According to ML-r2SCAN+rVV10, the (010) face of YAgMgTe3 [P2_1/m] has a specific surface energy of 0.55 J/m². According to ML-r2SCAN+rVV10, the (11-20) face of BaGeF6 [R-3m] has an ionization potential of 9.45 eV. According to ML-r2SCAN+rVV10, Cs2Cu2SeS [Amm2] has an effective mass of holes of 0.99 m₀. At the ML-r2SCAN with HSE06's shift level, Sn0.55In0.24Zn0.1Hf0.11Ox glass (remark: a learned potential made the glass; this method failed a lab check) shows a predicted optical band gap E_g from the Tauc plot of 2.51 eV.